# Properties predicted by machine learning

Q: What does ML-r2SCAN+rVV10 with HSE06 band edges give for the polar orthorhombic hafnia-structured ZrO$_2$(100)–Os(0001) interface?
A: The electron barrier is 1.98 eV.

Q: What does ML-r2SCAN+rVV10 give for Immm K$_2$PtS$_2$(001) on I$\bar{4}$2d SiO$_2$(001) (remark: this method failed a lab check)?
A: The work of separation is 0.89 J/m².